Machine-learning estimates, not calculations

Compound & Theory & Remark & Work of separation [J/m^2] \\
\hline
cubic MgO(100) grown on cubic NbRuSb(110) & ML-predicted r²SCAN+rVV10 & - & 0.9 \\
cubic ThP(100) grown on cubic Cu₂O(110) & ML-predicted r²SCAN+rVV10 & this method failed a lab check: work of separation & 2.13 \\
P63/mmc Cr2AlC(0001) on C2/m Al2O3(100) & ML-predicted r²SCAN+rVV10 & this method failed a lab check: work of separation & 0.95 \\
Fd-3m HfW2(110) on P-3m1 Ta2C(0001) & ML-predicted r²SCAN+rVV10 & - & 5.04 \\
Cmcm YGe3(010) on I4/mmm Gd2BiO2(103) & ML-predicted r²SCAN+rVV10 & - & 1.7 \\
cubic La(110) grown on hexagonal Ti₂GaC(101̄0) & ML-predicted r²SCAN+rVV10 & - & 2.11 \\
NiGe(011)–Mg(0001) interface & ML-predicted r²SCAN+rVV10 & this method has passed no lab check, and failed one on pairs that react & 1.92 \\
cubic Pd(100) grown on hexagonal GdInO₃(101̄0) & ML-predicted r²SCAN+rVV10 & this method failed a lab check: work of separation & 2 \\
I4/mcm Ta2Si(101) on P63mc GaN(10-10) & ML-predicted r²SCAN+rVV10 & this method failed a lab check: work of separation & 2.49 \\
trigonal Sc₂C(011̄1) grown on hexagonal FeSn(0001) & ML-predicted r²SCAN+rVV10 & - & 2.74 \\
cubic SrPd₂(111) grown on cubic YPt₃(111) & ML-predicted r²SCAN+rVV10 & - & 2.89 \\
orthorhombic NiGe(001) grown on cubic Ag(100) & ML-predicted r²SCAN+rVV10 & - & 2.06 \\